Surrogate-model predictions

{"compound": "hexagonal MoC(112̄0)/tetragonal Ba₂PbO₄(110) interface", "method": "ML-predicted r2SCAN+rVV10", "remark": "this method failed a lab check: work of separation", "ideal work of separation [J/m^2]": 2.9}
{"compound": "trigonal IrGe₄(101̄1)/cubic HfRu(110) interface", "method": "ML-predicted r2SCAN+rVV10", "ideal work of separation [J/m^2]": 3.25}
{"compound": "cubic HfN(100)/hexagonal Mo₂GaC(101̄2) interface", "method": "ML-predicted r2SCAN+rVV10", "ideal work of separation [J/m^2]": 2.65}
{"compound": "kagome CoSn(0001)/cubic CdTe(111)B interface", "method": "ML-predicted r2SCAN+rVV10", "remark": "this method failed a lab check: work of separation", "ideal work of separation [J/m^2]": 1.64}
{"compound": "cubic K₂SnCl₆(110)/orthorhombic InS(100) interface", "method": "ML-predicted r2SCAN+rVV10", "ideal work of separation [J/m^2]": 0.13}
{"compound": "orthorhombic Sr₃Sn₂O₇(100)/defect chalcopyrite ZnAl₂Te₄(100) interface", "method": "ML-predicted r2SCAN+rVV10", "ideal work of separation [J/m^2]": 0.33}
{"compound": "film of AgMg(110) on TiSi(210)", "method": "ML-predicted r2SCAN+rVV10", "remark": "this method has passed no lab check, and failed one on pairs that react", "ideal work of separation [J/m^2]": 1.98}
{"compound": "cubic PbSe(110)/orthorhombic AlTaO₄(010) interface", "method": "ML-predicted r2SCAN+rVV10", "ideal work of separation [J/m^2]": 0.59}
{"compound": "monoclinic Hf₂Te(100)/orthorhombic GeS(001) interface", "method": "ML-predicted r2SCAN+rVV10", "remark": "this method failed a lab check: work of separation", "ideal work of separation [J/m^2]": 1.21}
{"compound": "film of Ga(010) on Pd₂Si(0001)", "method": "ML-predicted r2SCAN+rVV10", "remark": "this method has passed no lab check, and failed one on pairs that react", "ideal work of separation [J/m^2]": 2.48}
{"compound": "orthorhombic Sr₃P₄(010)/rock-salt LiF(100) interface", "method": "ML-predicted r2SCAN+rVV10", "ideal work of separation [J/m^2]": 0.38}
{"compound": "film of Hf(0001) on ZnO(112̄0)", "method": "ML-predicted r2SCAN+rVV10", "remark": "this method failed a lab check: a work of adhesion's change between two substrates", "ideal work of separation [J/m^2]": 3.84}
{"compound": "cubic ZnS(110)/cubic KTaO₃(110) interface", "method": "ML-predicted r2SCAN+rVV10", "ideal work of separation [J/m^2]": 0.98}
{"compound": "F-43m CdSe(110) on Fm-3m Mg2Si(110)", "method": "ML-predicted r2SCAN+rVV10", "ideal work of separation [J/m^2]": 1.43}
{"compound": "I4/mcm TiSb2(101) on Fd-3m HfMo2(111)", "method": "ML-predicted r2SCAN+rVV10", "ideal work of separation [J/m^2]": 3.62}
{"compound": "tetragonal MoO₂(100)/monoclinic Bi₂Se₃O₁₀(100) interface", "method": "ML-predicted r2SCAN+rVV10", "remark": "this method failed a lab check: work of separation", "ideal work of separation [J/m^2]": 0.53}